{"formula": "SH4Ti(SH3)O(PO4)", "sg": "P1", "xc": "ML-r2SCAN+U+rVV10", "energy of zero-point lattice vibrations [meV per atom]": 165}
{"formula": "C10H16O3", "sg": "P21", "xc": "ML-r2SCAN meta-GGA", "energy of zero-point lattice vibrations [meV per atom]": 209}
{"formula": "AlTaVO6", "sg": "P42nm", "xc": "ML-r2SCAN+U", "energy of zero-point lattice vibrations [meV per atom]": 77}
{"formula": "Sr2Ca(PO4)2", "sg": "C2/m", "xc": "ML-r2SCAN meta-GGA", "energy of zero-point lattice vibrations [meV per atom]": 81}
{"formula": "RbK7Co2O6", "sg": "C2/m", "xc": "ML-r2SCAN+U", "energy of zero-point lattice vibrations [meV per atom]": 37.3}
{"formula": "Y2Tc2O7", "sg": "Fd-3m", "xc": "ML-r2SCAN meta-GGA", "energy of zero-point lattice vibrations [meV per atom]": 66.2}
{"formula": "TiZr2C3", "sg": "P21212", "xc": "ML-r2SCAN meta-GGA", "energy of zero-point lattice vibrations [meV per atom]": 72.2}
{"formula": "CsCoGeO4", "sg": "I4cm", "xc": "ML-r2SCAN+U", "energy of zero-point lattice vibrations [meV per atom]": 62.5}
{"formula": "RbNbO3", "sg": "P63mc", "xc": "ML-r2SCAN+rVV10", "energy of zero-point lattice vibrations [meV per atom]": 58.4}
{"formula": "HgCdS2", "sg": "I-42d", "xc": "ML-r2SCAN meta-GGA", "energy of zero-point lattice vibrations [meV per atom]": 29.5}
{"formula": "MgBe4O5", "sg": "P3m1", "xc": "ML-r2SCAN meta-GGA", "energy of zero-point lattice vibrations [meV per atom]": 108}
{"formula": "Sn2Ag", "sg": "I4/mmm", "xc": "ML-r2SCAN meta-GGA", "energy of zero-point lattice vibrations [meV per atom]": 14.9}